CaNb4VO12 (P1), (1-31) facet; ML-r2SCAN+U; E_vac − E_VBM: 4.83 eV
amorphous Si6S12Te82; ML-r2SCAN+D3 (remark: a learned potential made the glass); formation energy per atom: 0.06 eV/atom